Estimated by a model fitted to DFT

rutile tin dioxide [P42/mnm], complex of a Cr interstitial defect and a Zn substitutional on Sn by ML-HSE06 → pairing energy (energy released on pairing) for EF at midgap 3.71 eV
α-alumina, complex of a Sr substitutional on Al and a C substitutional on Al by ML-predicted HSE06 → pairing energy (energy released on pairing) for (C_{Al}-Sr_{Al})⁻¹ formed from C_{Al}⁰ + Sr_{Al}⁻¹ 0.89 eV